Estimated by a model fitted to DFT

1. monoclinic HfO2 in P21/c, C on O's site next to W on Hf's site: ML-HSE06 (remark: shallow levels aren't counted) E$_c$ − ε(4+/0) 3.35 eV
2. corundum Al$_2$O$_3$, migration of the Se$_{\mathrm{O}}$–V$_{\mathrm{O}}$ pair, net charge 0: ML-estimated r2SCAN migration barrier 4.91 eV
3. 3C-SiC, W$_{\mathrm{i}}$ migration, net charge 0: ML-r2SCAN migration barrier 1.99 eV